Surrogate-model predictions for materials that may not exist (not calculations).

Cu<sub>3</sub>BiTe<sub>4</sub> (space group C2/m, No. 12), neutral Bi vacancy, in the bismuth-rich limit | ML-r2SCAN+rVV10 | E<sub>f</sub> 0.95 eV
Re (space group P6<sub>3</sub>/mmc, No. 194), dilute solid solution of aluminum | ML-r²SCAN | solution enthalpy referenced to the pure solute element -0.18 eV
K<sub>3</sub>Sr<sub>2</sub>SbO<sub>6</sub> (space group C2/m, No. 12) | ML-r2SCAN0 | static dielectric constant 9.5
SrPt<sub>2</sub>Al<sub>2</sub>B (space group P4/mmm, No. 123) | ML-r²SCAN | average linear thermal expansion coefficient at 300 K 10.4 ppm/°C
NbPd3 on CdS(10-10) | ML-r2SCAN with HSE06 band edges (remark: this method failed a lab check) | Schottky barrier Φ<sub>n</sub> 0.24 eV
Mg<sub>2</sub>ZnO<sub>3</sub> (space group Fm-3m, No. 225) | ML-r²SCAN | hole effective mass m<sub>h</sub>* 1.65 m_e
Tl2WBr6 (space group I4/m), (121) surface | ML-r²SCAN | IP 5.98 eV
C<sub>17</sub>H<sub>15</sub>As<sub>3</sub>S<sub>2</sub> (space group P-1, No. 2) | ML-r2SCAN+rVV10 | hole effective mass m<sub>h</sub>* 6.6 m_e
GaAl3P4 (space group Pmn21), (100) surface | ML-r2SCAN+rVV10 | surface energy γ 1.05 J m⁻²
a-In<sub>13.8</sub>Ti<sub>13.8</sub>La<sub>9.7</sub>O<sub>62.8</sub> | ML-r²SCAN (remark: a learned potential made the glass) | ε<sub>s</sub> 21.8
Sc<sub>3</sub>Ni<sub>3</sub>Zn<sub>8</sub> (space group Immm, No. 71) | ML-r²SCAN | shear modulus μ 43.6 GPa
C<sub>14</sub>H<sub>16</sub> (space group P-1, No. 2), H interstitial, under the most favorable growth conditions for the defect | ML-r2SCAN with HSE06 band edges (remark: further charges may be stable) | formation energy (E<sub>F</sub> = E<sub>g</sub>/2) 1.62 eV
Fm-3m Al(110) on Fm-3m FeO(100) | ML-r2SCAN+rVV10 with HSE06 band edges (remark: this method failed a lab check) | Schottky barrier Φ<sub>n</sub> 1.29 eV
MnPdF<sub>6</sub> (space group R-3m, No. 166) | ML-r²SCAN | CBM effective mass 1.67 m_e
KBe<sub>4</sub>(PO<sub>4</sub>)<sub>3</sub> (space group Pnnm, No. 58) | ML-r²SCAN (remark: without LO-TO splitting) | top zone-centre optical mode 1311 cm⁻¹
Li<sub>4</sub>RuTcO<sub>6</sub> (space group C2, No. 5), for T = 300 K | ML-r²SCAN | phonon thermal conductivity of the isotopically pure crystal 4.6 W/(m K)